Estimates, from a fitted model

# ML-estimated lattice thermal conductivity [W/(m K)]; ML-estimated bulk modulus [gigapascals]; ML-estimated average volume per atom [Å³]; ML-estimated nanoindentation hardness [GPa]; ML-estimated Debye characteristic temperature [K]
Pt0.995Rh0.005Se2 14.5, 48.9, 20.4, 1.6, 204
Co<sub>3</sub>Pb<sub>2</sub>Se<sub>2</sub> 1.64, 67, 18.34, 2.8, 199
Ba<sub>2</sub>SnGe<sub>3</sub>Te<sub>2</sub>Se<sub>8</sub> 0.491, 26.9, 30.4, 1.8, 175
BeInTe<sub>2</sub> 2.71, 35.7, 27.3, 2.2, 190
RbMgAs 2.64, 28.1, 28.8, 2.2, 254
BaAg2Te2 0.498, 39.2, 29.7, 0.9, 148
BaMnCu 2.13, 24.6, 26.9, 2.1, 153
ordered In<sub>0.6</sub>Ga<sub>0.4</sub>Sb 6.0, 51, 31.8, 3.2, 224